# Machine-learning estimates for known or invented materials (not calculations)

ML-DFT (r2SCAN) run on Li3AlAs2 (space group I-42d, #122) finished: effective mass of holes = 0.56 m_0